The numbers that follow are not calculations or measurements: all are machine-learned estimates of what the specified method would give. Some random noise has been added.

Q: What is the ML-estimated r2SCAN meta-GGA energy of segregation (dopant at the optimal interface site minus dopant in the semiconductor) for an interstitial H atom placed at the a-Al0.8Y0.2O1.5-on-Ge(001) interface (remark: an idealized interface; a learned potential made the glass)? A: -1.8 eV.
Here the relaxed separation energy per unit area for an interface holding 9.0 S atoms per square nanometre between Rh(111) and Hf-terminated SrHfO3(101) (orthorhombic perovskite structure) (remark: not checked against measurements) is given by ML-estimated r2SCAN meta-GGA as 0.2 J/m^2.
The ML-estimated HSE06 hybrid DFT binding energy of the complex (neutral pair from neutral constituents, energy cost of separating the pair) for O at the C position neighboring an interstitial O atom in 4H-silicon carbide is 4.1 eV.
Density functional theory with ML-estimated HSE06 hybrid DFT puts the binding energy (positive if they attract) (between neutral defects) for a N interstitial defect next to an Al interstitial defect in diamond-cubic germanium (#227) at about 3.1 eV.
The entry for the Pd(001)-on-SnO2(101) (rutile structure) interface carrying an amount of F equivalent to 0.55 ML (remark: this method failed a lab check: a work of adhesion's change between two substrates) records the ML-estimated r2SCAN+rVV10 relaxed separation energy per unit area as about 2.1 J/m^2.
Note that the ML-estimated r2SCAN meta-GGA separation energy per unit area (after relaxation, impurity kept on the side that minimizes the energy) for Li(110) on HfC(110) (rock salt structure) with 10.4 atoms/nm² of Cl where the two meet (remark: not checked against measurements) is 2.2 J/m^2.
Applied to TiSi(110) (FeB structure) covered first with Cr at 13.5 atoms per nm² and then with Rh(111) (remark: this method has passed no lab check, and failed one on pairs that react), ML-estimated r2SCAN+rVV10 gives the relaxed work of separation (impurity left on the energetically preferred surface) as 4.9 J/m^2.
The ML-estimated HSE06 hybrid DFT result for the pair binding energy (positive = bound) for neutral pair from neutral constituents of the vacancy-Fe pair (V_Si–Fe_i) in diamond cubic elemental silicon is about 3.8 eV.
Evaluating the binding energy Eb for neutral defects (> 0 is attractive) for As on Ge's site next to Ni on Si's site in zinc-blende SiGe (F-43m, an ordered alloy) with ML-estimated HSE06 hybrid DFT gives 1.9 eV.
